Q: What does ML-r2SCAN meta-GGA give for orthorhombic Y2Ge5 (space group Cmcm)?
A: The ΔHf is -0.54 eV atom⁻¹.